Approximate values: calculated results with some random noise added.

Our approximate r²SCAN estimate of the lowest obtained energy ΔE$_{min}$ at 2.99 Å defect spacing and charge -2, measured from the closest-pair configuration for the C-Mg pair (C$_{N}$–Mg$_{B}$) in zinc-blende boron nitride is -1.56 eV.
The approximate r²SCAN prediction for the lowest obtained energy ΔE$_{min}$ at 4.84 Å defect spacing and charge -1, measured from the closest-pair configuration of the F-vacancy pair (F$_{O}$–V$_{Sr}$) in tetragonal strontium titanium oxide (remark: sensitive to the host's soft mode; the perfect host can distort, which the reference lacks) is 0.0 eV.
For a system consisting of Al on Y's site next to a vacancy of O in cubic Y2O3 (Ia-3), the approximate r²SCAN lowest obtained energy ΔE$_{min}$ at 4.97 Å defect spacing and charge +2, measured from the closest-pair configuration is about 1.24 eV.
With approximate r²SCAN, the lowest obtained energy ΔE$_{min}$ at 4.7 Å defect spacing and charge -2, measured from the closest-pair configuration for B on Ga's site next to Ga on As's site in zinc-blende GaAs (F-43m) (remark: B_Ga–Ga_As(-2) can rearrange into a lower defect; B_Ga–Ga_As can rearrange into a lower defect) is 0.3 eV.
With exchange and correlation described by approximate r²SCAN, the lowest obtained energy ΔE$_{min}$ at 4.41 Å defect spacing and charge +2, measured from the closest-pair configuration for the Sb-Sb pair (Sb$_{Ge}$–Sb$_{Ge}$) in rutile germanium oxide (P4$_2$/mnm, no. 136) is about -0.30 eV.
Q: What is the approximate r²SCAN lowest obtained energy ΔE$_{min}$ at 4.71 Å defect spacing and charge +2, measured from the closest-pair configuration for the As-P pair (As$_{Ge}$–P$_{Ge}$) in alpha-germanium? A: -0.41 eV.
What does approximate r²SCAN give for the lowest obtained energy ΔE$_{min}$ at 4.34 Å defect spacing and charge +1, measured from the closest-pair configuration of the N-vacancy pair (N$_{O}$–V$_{O}$) in cubic scandium(III) oxide (Ia$\bar{3}$, no. 206)? about 0.54 eV.
Approximate r²SCAN predicts the lowest obtained energy ΔE$_{min}$ at 5.37 Å defect spacing and charge +2, measured from the closest-pair configuration for the Hf-Hf pair (Hf$_{Al}$–Hf$_{Al}$) in rhombohedral lanthanum aluminum oxide to be about 0.03 eV.
According to approximate r²SCAN, the lowest obtained energy ΔE$_{min}$ at 3.15 Å defect spacing and charge +2, measured from the closest-pair configuration for a substitutional P impurity at the C site complexed with a substitutional vanadium impurity at the Si site in 4H-silicon carbide equals about 0.51 eV.
The approximate r²SCAN functional places the lowest obtained energy ΔE$_{min}$ at 4.34 Å defect spacing and charge 0, measured from the closest-pair configuration for B on Si's site next to F on O's site in HfSiO4 (I41/amd) at 1.6 eV.
Method: approximate r²SCAN; property: lowest obtained energy ΔE$_{min}$ at 4.77 Å defect spacing and charge +2, measured from the closest-pair configuration; structure: the F-F pair (F$_{S}$–F$_{S}$) in 2H-molybdenum(IV) sulfide (P6$_3$/mmc, no. 194) (remark: F_S–F_S(+2) has its parts in two layers); value: about 0.1 eV.
Estimated lowest obtained energy ΔE$_{min}$ at 5.68 Å defect spacing and charge +1, measured from the closest-pair configuration for As on Ge's site next to Sn on Ge's site in diamond-cubic Ge (Fd-3m) (approximate r²SCAN): 0.07 eV.
For Al on Hf's site next to a vacancy of O in monoclinic HfO2 (P21/c), approximate r²SCAN gives the lowest obtained energy ΔE$_{min}$ at 4.77 Å defect spacing and charge +1, measured from the closest-pair configuration as about 0.95 eV.
The approximate r²SCAN prediction for the lowest obtained energy ΔE$_{min}$ at 3.85 Å defect spacing and charge 0, measured from the closest-pair configuration of Ca on Al's site next to Ti on Al's site in α-Al2O3 (R-3c) is 0.35 eV.
The short answer is that the approximate r²SCAN lowest obtained energy ΔE$_{min}$ at 4.56 Å defect spacing and charge 0, measured from the closest-pair configuration for the F-Sr pair (F$_{O}$–Sr$_{La}$) in rhombohedral perovskite lanthanum aluminum oxide is about 0.0 eV.
Based on approximate r²SCAN, the lowest obtained energy ΔE$_{min}$ at 3.96 Å defect spacing and charge -2, measured from the closest-pair configuration for the N-N pair (N$_{O}$–N$_{O}$) in α-aluminium oxide is estimated at -0.15 eV.
Entry for N on O's site next to N on O's site in rutile SnO2 (P42/mnm): approximate r²SCAN lowest obtained energy ΔE$_{min}$ at 4.71 Å defect spacing and charge -2, measured from the closest-pair configuration = -0.15 eV.
